Surrogate-model predictions

3C-SiC in F-43m, Mn on Si's site next to interstitial Be | ML-predicted HSE (remark: shallow levels aren't counted) | transition level below conduction band (+2/+1) 1.98 eV
ordered Hf0.5Zr0.5O2 in Pc, no. 7, Be_{Zr}-W_{Hf}, ordered alloy | ML-estimated HSE (remark: shallow levels aren't counted) | transition level below conduction band (-3/-4) 0.38 eV
o-HfO2 in Pca21, no. 29, W_{Hf}-V_{Hf} | ML-estimated HSE (remark: shallow levels aren't counted) | transition level below conduction band (+2/+1) 5.12 eV
diamond cubic Si in Fd-3m, Ba on Si's site next to interstitial Na | ML-predicted HSE (remark: shallow levels aren't counted) | transition level below conduction band (+2/+1) 1.08 eV
alpha-quartz SiO2 in P3221, no. 154, Zn_{Si}-Zn_{Si} | ML-estimated HSE (remark: shallow levels aren't counted) | transition level below conduction band (+1/0) 7.44 eV
α-Al2O3 in R-3c, no. 167, Ga_{Al}-P_{Al} | estimated HSE (remark: shallow levels aren't counted) | transition level below conduction band (0/-2) 2.02 eV